Estimates for ideal, clean interfaces

[ML-estimated r2SCAN+rVV10] NiGe(101)/Ti₂O(101̄0) interface: work of interfacial separation = 4.31 J/m2
[ML-estimated r2SCAN+rVV10] Sb(011̄5)/RbLaO₂(0001) interface (remark: this method failed a lab check: work of separation): work of interfacial separation = 0.31 J/m2
[ML-estimated r2SCAN+rVV10] YH₂(110)/RuAs₂(001) interface (remark: this method failed a lab check: work of separation): work of interfacial separation = 2.72 J/m2
[ML-estimated r2SCAN+rVV10] AlB2-type YSi₂(101̄1)/V₂MoO₈(010) interface (remark: this method failed a lab check: work of separation): work of interfacial separation = 2.08 J/m2
[ML-estimated r2SCAN+rVV10] SrPd₅(101̄0)/ZrB₁₂(110) interface: work of interfacial separation = 3.68 J/m2
[ML-estimated r2SCAN+rVV10] TaIr₃(110)/TbMg(100) interface: work of interfacial separation = 4.5 J/m2
[ML-estimated r2SCAN+rVV10] La(111) on Ta2O5(111) (B-type pentoxide structure) (remark: this method failed a lab check: a work of adhesion's change between two substrates): work of separation (WoS) = 2.04 J/m2
[ML-estimated r2SCAN+rVV10] TaB₂(101̄1)/Mg(101̄0) interface: work of interfacial separation = 1.83 J/m2
[ML-estimated r2SCAN+rVV10] Pd₄S(001)/TaN(101̄1) (P6̄2m) interface: work of interfacial separation = 3.5 J/m2
[ML-estimated r2SCAN+rVV10] ZnSnSb₂(100)/InSb(100) interface: work of interfacial separation = 1.15 J/m2
[ML-estimated r2SCAN+rVV10] Bi(0001)/tetragonal YSi₂(101) interface: work of interfacial separation = 0.74 J/m2
[ML-estimated r2SCAN+rVV10] Pd(100)/SrO(100) interface (remark: this method failed a lab check: work of separation): work of interfacial separation = 1.13 J/m2
[ML-estimated r2SCAN+rVV10] YGe₃(001)/CaS(100) interface (remark: this method failed a lab check: work of separation): work of interfacial separation = 0.65 J/m2
[ML-estimated r2SCAN+rVV10] Pm-3m CoGa(111) on P63/mmc InSe(0001) (remark: this method failed a lab check: work of separation): work of interfacial separation = 1.48 J/m2
[ML-estimated r2SCAN+rVV10] Mg(0001) on MoSi2(001) (molybdenum disilicide structure) (remark: this method has passed no lab check, and failed one on pairs that react): work of separation (WoS) = 2 J/m2
[ML-estimated r2SCAN+rVV10] P63/mmc NbSe2(0001) on P4/mbm Ta3B2(111): work of interfacial separation = 2.2 J/m2